{"compound": "HgAcCsSe3", "space_group": "No. 63", "method": "ML-r2SCAN+rVV10", "bulk modulus [GPa]": 24.9}